Estimates for ideal, clean interfaces

Formula, Functional, Work per unit area to separate the interface into two free surfaces [J/m^2]
Ta2B(001) (I4/mcm) covered by TiIr3(100) (Pm-3m), ML-r²SCAN+rVV10, 6.18